| Formula | Space group | Case | Functional | Remark | Acceptor level (0/-) above Ev [eV] |
|---|---|---|---|---|---|
| tetragonal CuAlGeS₄ | I-4 | oxygen incorporated on the sulfur sublattice | ML-HSE06 hybrid DFT | further charges may be stable | 2.51 |
| monoclinic Li₂BaSrAsP | P2₁/c | phosphorus monovacancy | ML-DD-RSH-CAM | further charges may be stable | 1.94 |